crystal & functional & remark & n-type Schottky barrier height [eV] \\
\hline
ZrOs2/Ge (111) contact & ML-r2SCAN with HSE06 band edges & this method failed a lab check & 0.5 \\